Estimated by a model fitted to DFT

Task: estimate the ML-HSE06 result for the As_Hf-Ta_Hf complex in HfO2 (Pca21).
Answer: fixed-charge binding energy (q = -6) -0.51 eV

Task: estimate the ML-predicted HSE06 result for Pt on Si's site next to Sc on Si's site in diamond cubic Si (Fd-3m).
Answer: binding energy (attraction positive) for Pt_Si(+1) + Sc_Si(0) → Pt_Si–Sc_Si(+1) 1.47 eV

Q: What does surrogate HSE06 give for Ba on C's site next to Sc on Si's site in 4H-SiC (P63mc)?
A: The binding energy (positive if they attract) (Ba_C(0) + Sc_Si(-1) → Ba_C–Sc_Si(-1)) is 1.09 eV.

Task: estimate the surrogate HSE06 result for substitutional As on the In sublattice next to a K atom at an interstitial site in cubic InP (F-43m).
Answer: stabilization energy of the pair in As_In(0) + K_i(+1) → As_In–K_i(+1) 0.43 eV

Q: What does estimated HSE06 give for a complex of an extra, interstitial Ge atom and a H_i interstitial in diamond-cubic Ge (Fd-3m)?
A: The binding energy of the neutral pair is 1.89 eV.

Task: estimate the surrogate HSE06 result for Re substituting for Zr paired with a vacancy on the O site in monoclinic ZrO2.
Answer: binding energy (positive if they attract) (between neutral defects) 0.86 eV

Q: What does surrogate HSE06 give for a nearest-neighbor pair of an extra, interstitial Ni atom and Zr at a Be site in wurtzite BeO?
A: The charge-conserving binding energy for Zr_Be(-2) + Ni_i(-2) → Zr_Be–Ni_i(-4) is 1.14 eV.

Q: What does estimated HSE06 give for a single K atom replacing Ga and substitutional Zn on the Ga site side by side in zinc-blende GaAs?
A: The pair binding energy at total charge 0 is 0.42 eV.